ML-DFT-r2SCAN gives Li$_2$C$_2$O$_4$N$_8$·3H$_2$O (C2) a static relative permittivity of 5.05.

ML-DFT-r2SCAN predicts that Li$_2$ZnSnTe$_4$ (I-42m) has a static relative permittivity of 9.7.

ML-HSEsol gives AlPSe$_2$S$_2$ (P222) a static relative permittivity of 5.04.

ML-DFT-r2SCAN gives Sr$_2$Ga$_2$Se$_5$ (Pna2$_1$) a static relative permittivity of 11.8.

ML-r2SCAN and r2SCAN+rVV10 gives Cs$_3$Au$_3$Sb$_2$ (R-3m) a static relative permittivity of 12.2.

ML-r2SCAN and HSE06 predicts that Rb2LaSbO6 (Pc) has a static relative permittivity of 12.4.

ML-DFT-r2SCAN gives Y$_2$Ti$_3$SnGeO$_{13}$ (P-1) a static relative permittivity of 24.9.

ML-DFT-r2SCAN gives C$_6$H$_8$O$_5$ (P2/c) a static relative permittivity of 3.89.

ML-r2SCAN+U and HSE06 predicts that Mn$_2$Se$_3$O$_8$ (P6$_3$mc) has a static relative permittivity of 8.7.

ML-DFT-r2SCAN predicts that SnSi$_2$O$_6$ (C2/c) has a static relative permittivity of 6.51.

ML-r2SCAN and r2SCAN+rVV10 predicts that Ag$_2$Nb$_2$O$_5$F$_2$ (C2/c) has a static relative permittivity of 27.1.

ML-r2SCAN0 predicts that BaF$_2$ (P3$_1$21) has a static relative permittivity of 8.3.